# Properties predicted by machine learning

B16Cr12Fe72 metallic glass by ML-r²SCAN (remark: a learned potential made the glass) => energy of formation 0.1 eV atom⁻¹
amorphous Ge52Sn24Al18Pt6 oxide by ML-r²SCAN+rVV10 (remark: a learned potential made the glass) => energy of formation -1.9 eV atom⁻¹
a-Si0.6Mg0.23B0.17OxNy (N/(N+O) = 0.42) by ML-r²SCAN+rVV10 (remark: a learned potential made the glass) => energy of formation -2.1 eV atom⁻¹
amorphous Hf55Si37Al8 oxynitride with 50% N by ML-r²SCAN+rVV10 (remark: a learned potential made the glass) => energy of formation -2.4 eV atom⁻¹